Machine-learning estimates, not calculations

| formula | symmetry | case | method | result |
|---|---|---|---|---|
| α-Al2O3 | R-3c | Ge_Al-Te_O pair | ML-predicted HSE06 | complex binding energy for total charge +4 -0.88 eV |
| monoclinic HfO2 | P21/c | oxygen interstitial beside lutetium in place of one hafnium atom | ML-estimated HSE06 | defect-pair binding energy for Lu_Hf(-1) + O_i(-2) → Lu_Hf–O_i(-3) -0.13 eV |
| 4H-SiC | - | Cl_C-Cu_C pair | surrogate HSE06 | energy released by the reaction Cl_C(+1) + Cu_C(-2) → Cl_C–Cu_C(-1) 2.53 eV |
| zinc-blende SiGe | - | zinc atom occupying a silicon site beside phosphorus substituting for germanium, an ordered alloy | estimated HSE06 | fixed-charge binding energy for P_Ge(+1) + Zn_Si(-2) → P_Ge–Zn_Si(-1) 1.17 eV |
| wurtzite GaN | - | complex of a single O atom replacing N and Y at a site normally held by Ga at nearest-neighbour separation | ML-predicted HSE06 | neutral binding energy 0.45 eV |
| β-Ga2O3 | - | Hf-on-Ga substitution in the first coordination shell of the C interstitial | estimated HSE06 | binding energy (positive if they attract) (Hf_Ga(+1) + C_i(+2) → Hf_Ga–C_i(+3)) -0.86 eV |
| Ge-I | - | first-neighbour pair formed by the Pd-on-Ge substitution and Cl at an interstitial site | ML-HSE06 | binding energy (positive if they attract) (Pd_Ge(-1) + Cl_i(0) → Pd_Ge–Cl_i(-1)) 1.24 eV |
| bixbyite In2O3 | - | Ca substituting for In adjacent to a single Ca atom replacing In | ML-HSE06 | pair binding energy (Ca_In(0) + Ca_In(+1) → Ca_In–Ca_In(+1)) 1.19 eV |
| low quartz (SiO2) | - | Cu replacing a Si atom next to Zr on the Si site | ML-predicted HSE06 | binding energy (attraction positive) for Cu_Si(-2) + Zr_Si(0) → Cu_Si–Zr_Si(-2) 0.46 eV |
| zinc-blende GaP | - | nearest-neighbour pair of an extra Mn atom between lattice sites and O on the P sublattice | surrogate HSE06 | binding energy with the Fermi level at the conduction band's bottom 0.96 eV |
| crystalline InGaZnO4, with Ga and Zn ordered in rows | - | Br_O-Se_O pair | ML-HSE06 | binding energy with the Fermi level at mid-gap 0.23 eV |
| hexagonal La2O3 | - | aluminum in place of one lanthanum atom next to a N_i interstitial | surrogate HSE06 | neutral binding energy 0.5 eV |
| zincite (ZnO) | - | single Na atom replacing Zn directly beside the As-on-Zn substitution | ML-estimated HSE06 | binding energy (positive if they attract) (As_Zn(+3) + Na_Zn(-1) → As_Zn–Na_Zn(+2)) 1.51 eV |
| HfZrO4 | Pc | vacancy left by a missing Hf atom in the first coordination shell of a vacancy left by a missing Hf atom, an ordered alloy | estimated HSE06 | binding energy (positive if they attract) (v_Hf(-2) + v_Hf(-2) → v_Hf–v_Hf(-4)) 1.05 eV |
| quartz-type GeO2 | - | S on O's site next to Si on Ge's site | estimated HSE06 | binding energy of the pair in charge state 0 -0.41 eV |
| zinc-blende InP | F-43m | nearest-neighbor pair of oxygen on the phosphorus site and substitutional iodine on the phosphorus sublattice | estimated HSE06 | binding energy for I_P(+2) + O_P(+1) → I_P–O_P(+3) -0.34 eV |
| zircon, ZrSiO4 | - | zirconium vacancy beside lutetium substituting for zirconium | ML-estimated HSE06 | association energy for Lu_Zr(0) + v_Zr(+1) → Lu_Zr–v_Zr(+1) 0.69 eV |
| C | Fd-3m | In_C substitutional defect adjacent to N at an interstitial site | ML-estimated HSE06 | energy gain upon In_C(-1) + N_i(-1) → In_C–N_i(-2) -0.26 eV |
| rutile TiO2 | - | nearest-neighbor pair of substitutional sulfur on the oxygen sublattice and niobium in place of one titanium atom | ML-estimated HSE06 | defect-pair binding energy for Nb_Ti(+1) + S_O(+6) → Nb_Ti–S_O(+7) -0.23 eV |
| MgO | Fm-3m | P on O's site next to Ti on Mg's site | ML-HSE06 | energy released by the reaction P_O(-1) + Ti_Mg(+1) → P_O–Ti_Mg(0) 1.4 eV |
| silicon | - | first-neighbour pair formed by the Na interstitial and the Na interstitial | ML-predicted HSE06 | binding energy (positive if they attract) (Na_i(+1) + Na_i(+1) + 2 e⁻ → Na_i–Na_i(0)) -0.03 eV |
| hafnon, HfSiO4 | - | nearest-neighbor pair of tungsten on the silicon site and titanium substituting for hafnium | estimated HSE06 | binding energy in the neutral charge state 1.22 eV |
| beta-Si3N4 | - | P_Si-Fe_i pair | surrogate HSE06 | binding energy when E_F lies at the conduction band's bottom 0.99 eV |
| wurtzite BeO | - | substitutional Mo on the Be sublattice paired with a Fe_i interstitial | estimated HSE06 | stabilization energy of the pair in Mo_Be(0) + Fe_i(+1) → Mo_Be–Fe_i(+1) 1.32 eV |
| C-type Y2O3 | - | B_Y substitutional defect and interstitial N on neighbouring sites | ML-predicted HSE06 | binding energy (positive if they attract) (B_Y(0) + N_i(0) → B_Y–N_i(0)) 1.31 eV |
| wurtzite AlN | - | La_Al-Cl_i pair | ML-estimated HSE06 | binding energy in the neutral charge state 0.57 eV |
| zinc-blende GaSb | F-43m | Ba_Ga-Cu_i complex | ML-estimated HSE06 | binding energy for all-neutral constituents 1.12 eV |
| molybdenite (MoS2) | P63/mmc | W in place of one Mo atom beside an Al_Mo substitution | ML-estimated HSE06 | binding energy (positive if they attract) (Al_Mo(-3) + W_Mo(0) → Al_Mo–W_Mo(-3)) -0.17 eV |
| h-BN | - | Si_B-Zr_B pair | estimated HSE06 | reaction energy gain for Si_B(-1) + Zr_B(0) → Si_B–Zr_B(-1) 1.48 eV |